ML-r²SCAN+rVV10 predicts that P2AsSe [R-3m, No. 166] has a K_0 of 50.3 GPa.